Calculated results with some random noise added

A V_Si vacancy in Si2N2O (Cmc21) was studied in approximate HSE06 (remark: the host may rearrange around v_Si(-2); v_Si(-3) may not be converged; v_Si can rearrange into a lower defect), where its transition level below conduction band (-2/-3) equals 2.77 eV.